Surrogate-model predictions

I4/mcm Pt3Ge(101) on Fm-3m YH2(111) was studied in ML-r2SCAN+rVV10, where its work of separation equals 2.83 J/m².
Within ML-r2SCAN+rVV10, a Fm-3m Cu(110)/Pmc2<sub>1</sub> AlInN<sub>2</sub>(110) [wurtzite (10-10)] junction (remark: this method failed a lab check: work of separation) is found to have a work of separation of 2.11 J/m².
Within ML-r2SCAN+rVV10, P63/mmc Ti(10-10) on Pnma Sr2Sn(001) (remark: this method failed a lab check: work of separation) is found to have a work of separation of 1.83 J/m².
AgMg(110) on top of NaTaO<sub>3</sub>(120) (orthorhombic perovskite type) was studied in ML-r2SCAN+rVV10 (remark: this method failed a lab check: a work of adhesion's change between two substrates), where its work of separation equals 0.73 J/m².
a P6<sub>3</sub>/mcm Ti<sub>5</sub>Si<sub>3</sub>(10-10)/P4/mmm MnIr(112) junction was studied in ML-r2SCAN+rVV10, where its work of separation equals 4.66 J/m².
a Pm-3m MgPd(110)/R-3c Ni<sub>3</sub>C(11-23) junction was studied in ML-r2SCAN+rVV10, where its work of separation equals 3.09 J/m².
P-6m2 MoP(10-11) on Pm-3m CoGa(110) was studied in ML-r2SCAN+rVV10, where its work of separation equals 3.27 J/m².
a Fm-3m Co(110)/I4<sub>1</sub>md NbP(001) junction was studied in ML-r2SCAN+rVV10, where its work of separation equals 4.17 J/m².
Within ML-r2SCAN+rVV10, Pnma NaMgF3(010) on Pmc21 AlGaN2(100) [wurtzite (11-20)] is found to have a work of separation of 2 J/m².
a P4/mbm Mo<sub>3</sub>B<sub>2</sub>(100)/Pm-3m BaSnO<sub>3</sub>(110) junction was studied in ML-r2SCAN+rVV10 (remark: this method failed a lab check: work of separation), where its work of separation equals 3.26 J/m².
Within ML-r2SCAN+rVV10, a R-3m RbNdS<sub>2</sub>(0001)/I4<sub>1</sub>/amd YVO<sub>4</sub>(100) junction is found to have a work of separation of 0.34 J/m².
Within ML-r2SCAN+rVV10, a P6<sub>3</sub>/mmc Re(10-10)/P6<sub>4</sub>22 TaSi<sub>2</sub>(10-11) junction is found to have a work of separation of 5.06 J/m².
Within ML-r2SCAN+rVV10, P4/mbm Hf3Si2(110) on P-4m2 AlGaAs2(100) [zincblende (110)] (remark: this method failed a lab check: work of separation) is found to have a work of separation of 2.62 J/m².
Within ML-r2SCAN+rVV10, a Fd-3m C(111)/R-3m RbSmSe<sub>2</sub>(0001) junction is found to have a work of separation of 0.57 J/m².
Fm-3m Al(100) on I4/mmm Ca4Bi2O(001) was studied in ML-r2SCAN+rVV10 (remark: this method failed a lab check: work of separation), where its work of separation equals 0.79 J/m².
P-6m2 ZrTe(10-10) on I-4 Ni3P(100) was studied in ML-r2SCAN+rVV10, where its work of separation equals 1.48 J/m².
a Cmcm ZrSi(001)/Pbcn Mo<sub>2</sub>C(010) junction was studied in ML-r2SCAN+rVV10, where its work of separation equals 4.1 J/m².
Within ML-r2SCAN+rVV10, an I4<sub>1</sub>/amd MoB(001)/I-4m2 KGa<sub>3</sub>(112) junction (remark: this method failed a lab check: work of separation) is found to have a work of separation of 2.17 J/m².
Within ML-r2SCAN+rVV10, I41md NbP(001) on P6/mmm TiB2(10-12) is found to have a work of separation of 3.9 J/m².
Within ML-r2SCAN+rVV10, Pm-3m SrMg(110) on Pm-3n Mo3Si(110) is found to have a work of separation of 2.28 J/m².
Within ML-r2SCAN+rVV10, a Cmcm Pd<sub>3</sub>Te<sub>2</sub>(021)/Pbam Ca<sub>2</sub>SnO<sub>4</sub>(010) junction (remark: this method failed a lab check: work of separation) is found to have a work of separation of 0.98 J/m².
Within ML-r2SCAN+rVV10, a Pnma ZrGe(001)/P6<sub>3</sub>/mmc Ta<sub>2</sub>AlC(0001) junction is found to have a work of separation of 3.99 J/m².
Within ML-r2SCAN+rVV10, Pd(001) on top of Mo-terminated MoB<sub>2</sub>(0001) (rhombohedral MoB<sub>2</sub> type) (remark: this method has passed no lab check, and failed one on pairs that react) is found to have a work of separation of 5.04 J/m².
Ga(010) on Mo2C(101) (ζ-Fe2N structure) was studied in ML-r2SCAN+rVV10 (remark: this method has passed no lab check, and failed one on pairs that react), where its work of separation equals 3.03 J/m².
Within ML-r2SCAN+rVV10, a Fm-3m TbAs(100)/Pnnm NiSb<sub>2</sub>(101) junction is found to have a work of separation of 0.89 J/m².
CuZn(110) on top of Sn-terminated Zr<sub>2</sub>SnC(0001) (211 MAX type) was studied in ML-r2SCAN+rVV10 (remark: this method has passed no lab check, and failed one on pairs that react), where its work of separation equals 2.25 J/m².
Within ML-r2SCAN+rVV10, a Pm-3m TmIn<sub>3</sub>(110)/P6<sub>3</sub>/mmc Hf(10-10) junction is found to have a work of separation of 2.74 J/m².
Within ML-r2SCAN+rVV10, a Pm-3m RuAl(111)/Im-3m Li(111) junction is found to have a work of separation of 3.01 J/m².
a Fd-3m PrMg<sub>2</sub>(100)/Fm-3m YSe(100) junction was studied in ML-r2SCAN+rVV10, where its work of separation equals 1.12 J/m².
a P6<sub>3</sub>/mmc Co(10-10)/Fm-3m Pt(100) junction was studied in ML-r2SCAN+rVV10, where its work of separation equals 4.31 J/m².
a Fd-3m Y<sub>2</sub>Ti<sub>2</sub>O<sub>7</sub>(110)/F-43m BeS(110) junction was studied in ML-r2SCAN+rVV10, where its work of separation equals 0.96 J/m².
Within ML-r2SCAN+rVV10, an Im-3m Na(100)/Immm RbO(001) junction (remark: this method failed a lab check: work of separation) is found to have a work of separation of 0.1 J/m².